Approximate values from a learned model

Crystal, Symmetry, Case, Method, Remark, Result
Pr6HgB3C9, "C2/m, No. 12", (3 1 -2) surface, ML-DFT (LDA), -, E_surf 1.14 J/m²
amorphous Er0.7Ti0.3O1.65 on 4H-SiC, -, -, ML-r2SCAN with hybrid band edges, a learned potential made the glass; this method failed a lab check; 4f levels left out, "conduction band offset (CBO, barrier for electrons) 0.03 eV"
amorphous Y60K25Hf15 oxide, -, -, ML-r2SCAN+rVV10, a learned potential made the glass, volumetric mass density 5.26 g/cc
amorphous SiO2–HfO2 dielectric stack incorporating a layer of Li–Pa–O with cation fractions of 75% Li and 25% Pa, -, -, ML-DFT (r2SCAN), a learned potential made the glass; this method failed a lab check; the HfO2 is largely crystalline, threshold voltage shift -0.787 V
"cubic FeRh(100) on a tetragonal Ga2AsP(100) [zincblende (110)] substrate, coincidence cell 3", -, -, ML-r2SCAN+rVV10 with HSE06 band edges, this method failed a lab check, electron barrier height 1.10 eV
magnesium antimonide, "P-3m1, No. 164", lithium dopant on a magnesium site, ML-r2SCAN+rVV10 with HSE06 band edges, further charges may be stable, transition level ε(0/−) measured from the VBM 0.00 eV
solid solution of potassium in nickel at a temperature of 650 K, -, -, ML-DFT (r2SCAN), -, grain-boundary segregation free energy ΔG_seg -2.00 eV
tetragonal LaCuOS(102)/SiO2(101) [P4_12_12] interface, -, -, ML-r2SCAN+rVV10 with HSE06 band edges, -, valence band offset (LaCuOS relative to SiO2) 3.95 eV
"BaSn0.5Ge0.5O3/Y0.5Bi0.5Sc0.25In0.75O3 heterostructure, (001) orientation, at the in-plane lattice constant of PbZr0.25Ti0.75O3", -, -, an ML model of a dielectric-dependent hybrid with spin–orbit coupling, this method failed a lab check, conduction band offset (Y0.5Bi0.5Sc0.25In0.75O3 relative to BaSn0.5Ge0.5O3) 3.27 eV
Tm2Ge2O7, P21/c, -, ML-DFT (r2SCAN), -, bulk modulus B0 136 GPa
Na3ZrV7P3O27, "Fdd2, No. 43", -, ML-DFT (r2SCAN), -, estimated band gap 0.07 eV
V3AlO, "Pm-3m, No. 221", (1 1 0) surface, ML-r2SCAN+rVV10, -, E_surf 2.36 J/m²